Machine-learning estimates, not calculations

ML-predicted HSE06 run on SiGe, ordered as zinc blende (the real alloy is random), first-neighbour pair formed by one Cu atom in an interstitial position and a single P atom replacing Si finished: binding energy for P_Si(+1) + Cu_i(-1) → P_Si–Cu_i(0) = 0.61 eV